# Learned estimates of DFT results (not calculations)

We ran ML-PBEsol on PdSn3 in Cmcm and found that its energy of formation is -0.24 eV per atom.

When amorphous Sb46Y45Ti9 oxide is calculated with ML-HSE06 (remark: a learned potential made the glass), the predicted gap with tail states is 4.21 eV.

We ran ML-HSE06+SOC on In0.8125Al0.125Ga0.0625As/In0.3125Al0.6875As0.25Sb0.75 on InP(001) (remark: this method failed a lab check) and found that its electron barrier from the first layer into the second is 0.94 eV.

We ran ML-r2SCAN on Ca<sub>2</sub>Th<sub>4</sub>P<sub>5</sub> in #166 and found that its shear modulus is 36.8 GPa.